Surrogate-model predictions

According to ML-estimated HSE06, the Cl_C-Cl_i pair in 4H-SiC (remark: shallow levels aren't counted) has a +1/0 thermodynamic level (from VBM) of 2.42 eV.
According to surrogate HSE06, Y occupying one B site adjacent to one Na atom in an interstitial position in cubic BN (remark: shallow levels aren't counted) has a transition level for +1/0 relative to the VBM of 5.28 eV.
At the estimated HSE06 level, the first-neighbour pair formed by P on the O sublattice and one Ni atom in an interstitial position in anatase TiO2 (remark: shallow levels aren't counted) shows a +5/+1 level relative to the VBM of 2.48 eV.